* Sc6AgGa2 (Immm): ML-r2SCAN density 4.4 g/cm³
* NbRu2Zn (P4/mmm): ML-r2SCAN unscreened plasma energy of free electrons 4.8 eV